Surrogate-model predictions

compound	functional	remark	work of separation W_sep [J m-2]
HfIr3 (111) on a BaPdS2 (110) substrate	ML-predicted r²SCAN+rVV10	this method failed a lab check: work of separation	1.99
Pbcn FeAl3Si2(001) on Pm-3m CsCl(110)	ML-predicted r²SCAN+rVV10	this method failed a lab check: work of separation	0.59
RbSmS2 (11-20) on an As2SO6 (001) substrate	ML-predicted r²SCAN+rVV10	-	0.58
Nb3Si2 (100) on a ScSi (010) substrate	ML-predicted r²SCAN+rVV10	-	3.04
Pnma IrSi(101) on P63/mmc WSe2(0001)	ML-predicted r²SCAN+rVV10	this method failed a lab check: work of separation	0.45
P-4m2 HgCdTe2(100) [zincblende (110)] on P2/c MgWO4(010)	ML-predicted r²SCAN+rVV10	-	0.25
Pd (100) on a tetragonal MoO2 (001) substrate	ML-predicted r²SCAN+rVV10	-	2.13
Be (10-11) on an IrO2 (110) substrate	ML-predicted r²SCAN+rVV10	-	3.63